To the reader: each result here is what a machine-learned model estimates the named functional would give, not a calculation or measurement. Some random noise has been added.

The predicted interface segregation energy (lowest-energy interface site minus semiconductor bulk site) for an interstitial B atom at an interface site in the Ni<sub>3</sub>Ge (Cu3Au type)/Si(110) stack (remark: an idealized interface), using ML-estimated DFT (r2SCAN), is -3.2 eV.
Based on ML-estimated DFT (r2SCAN), the segregation energy per dopant atom for Zr<sub>5</sub>Ge<sub>3</sub> on Ge(111) with an extra Ag atom between lattice sites at the interface (remark: an idealized interface) is estimated at -1.6 eV.
The ML-estimated DFT (r2SCAN) result for the best-site segregation energy (interface minus semiconductor interior) of substitutional Ge at the interface that Si(001) forms with Si<sub>x</sub>Ge<sub>1−x</sub>O<sub>2</sub> (x = 0.7) (remark: an idealized interface; a learned potential made the glass) is 0.1 eV.
We consider Sn on the Si sublattice at the plane of contact between Mo<sub>3</sub>Ge (A15) and Si(111) (remark: an idealized interface), for which the ML-estimated DFT (r2SCAN) interfacial segregation energy (energy at the preferred interface site, taking the semiconductor interior as zero) is -0.1 eV.
The ML-estimated DFT (r2SCAN) result for the interfacial dopant segregation energy of Pd at an interstitial site sitting between the IrGe film and the SiGe(110) surface (remark: an idealized interface) is -1.39 eV.
